Estimates for ideal, clean interfaces

Q: What does estimated r2SCAN+rVV10 give for TiSi(110) covered by PdHg(101)?
A: The interface separation energy is 2.3 J m⁻².

Q: What does estimated r2SCAN+rVV10 give for Mo3Si(110) covered by LiPb(10-11)?
A: The interface separation energy is 2.6 J m⁻².

Q: What does estimated r2SCAN+rVV10 give for Pd(110) covered by Sr(10-10)?
A: The interface separation energy is 3.4 J m⁻².

Q: What does estimated r2SCAN+rVV10 give for Co2Si(001) covered by CuAu(101)?
A: The interface separation energy is 2.8 J m⁻².